# Predictions of a model fitted to DFT for possibly hypothetical materials (not calculations)

crystal, symmetry, system, functional, formation energy [eV]
Ba2PF, Fd-3m, "neutral F vacancy, F-rich", ML-DFT (r2SCAN), 6.29
monoclinic Nb2Sr5O10, "C2, #5", "neutral V_O, under oxygen-rich conditions", ML-hybrid DFT (HSE06), 5.62
rhombohedral NiTiAl2O6, "R-3, #148", "neutral V_O, under oxygen-rich conditions", ML-r2SCAN+U, 6.28
CuCdAlS3, Cm, "neutral Cu vacancy, Cu-rich", ML-DFT (r2SCAN), 0.33
cubic Pt2La, "Fd-3m, #227", "neutral V_La, under lanthanum-rich conditions", ML-DFT (r2SCAN), 2.10
orthorhombic Mo2ZrN4, "Pnnm, #58", "neutral V_N, under nitrogen-rich conditions", ML-DFT (r2SCAN), 2.59
C6HF3N4, P212121, "neutral H vacancy, H-rich", ML-r2SCAN+rVV10, 2.47
orthorhombic ZnLu2O4, "Pmn2_1, #31", "neutral V_O, under oxygen-rich conditions", ML-DFT (r2SCAN), 5.15
GdAu3O6, P-3m1, "neutral Au vacancy, Au-rich", ML-DFT (r2SCAN), 3.57
trigonal Dy5CoB6O18, "P-3, #147", "neutral V_O, under oxygen-rich conditions", ML-r2SCANh, 4.86
Ba2GdNbO6, I4/m, "neutral O vacancy, O-rich", ML-DFT (r2SCAN), 6.60
orthorhombic BiLi2Rb, "Pmmn, #59", "neutral V_Rb, under rubidium-rich conditions", ML-r2SCAN+rVV10, 1.54